crystal; symmetry; functional; ρλ product along the least favorable axis [×10⁻¹⁶ Ω m²]
monoclinic Bi4In7Ba3; C2/m, monoclinic; ML-r²SCAN; 55
orthorhombic CaGaPtSc; Cmc21, orthorhombic; ML-r²SCAN; 28.4
tetragonal Al4Au3Ca2Si; P-4m2, tetragonal; ML-r²SCAN; 27.3
orthorhombic N2MnPt5; Amm2, orthorhombic; ML-r²SCAN; 32.2
tetragonal Sn4AlNi15; P4/mmm, tetragonal; ML-r²SCAN; 42.9
NiRh4Cr4; I4/mmm; ML-r²SCAN; 13.1
tetragonal Zn2TaMg; P4/mmm, tetragonal; ML-r²SCAN; 23.3
trigonal AuOsLaSi; P-3m1, trigonal; ML-r²SCAN; 39.7
orthorhombic Cu2SbTe2; Pnma, orthorhombic; ML-r2SCAN+rVV10; 89
tetragonal AlPt7Sr2Si3; I-4m2, tetragonal; ML-r²SCAN; 108
Ga2Pt; I4/mmm; ML-r²SCAN; 10.2
NaCuCrSe3; P1; ML-r2SCAN+rVV10; 232
hexagonal Mg9Mn2Ga; P6/mmm, hexagonal; ML-r²SCAN; 25.8
ScLa3Ag4; P4/mmm; ML-r²SCAN; 19.1
La3Pt2Ga4; C2/m; ML-r²SCAN; 42.8
monoclinic AlZn4Au3; C2/m, monoclinic; ML-r²SCAN; 14.0
tetragonal Al8Cu4Ca; I4/mmm, tetragonal; ML-r²SCAN; 20.1
Y6Ga5Sb; Cmmm; ML-r²SCAN; 27.4
orthorhombic Ti3NSe3; Cmmm, orthorhombic; ML-r²SCAN; 120
orthorhombic Au3Ba2Ge; Pmm2, orthorhombic; ML-r²SCAN; 36.4
rhombohedral LaLuAs2; R-3m, rhombohedral; ML-r²SCAN; 191
tetragonal AuCu3Sn2; P4mm, tetragonal; ML-r²SCAN; 12.3
monoclinic YLa2Ge2; C2/m, monoclinic; ML-r²SCAN; 99
rhombohedral Tc4ZrGe2; R-3m, rhombohedral; ML-r²SCAN; 21.3
monoclinic Bi3Au4Ir2; C2/m, monoclinic; ML-r²SCAN; 28.2
monoclinic RhYSr2O6; P21/c, monoclinic; ML-r²SCAN; 46.6
triclinic Ga2Cu2Mn5; P-1, triclinic; ML-r²SCAN; 34.8
Zr4SbSiC2; P-6m2; ML-r²SCAN; 29.1
triclinic Au3Sc2P4; P1, triclinic; ML-r2SCAN+rVV10; 90
tetragonal PaThRuO2; I4mm, tetragonal; ML-r²SCAN; 45.1
Sc12GaRh3; P4/mmm; ML-r²SCAN; 33.1
orthorhombic Zn3BiSr; Cmcm, orthorhombic; ML-r²SCAN; 45.0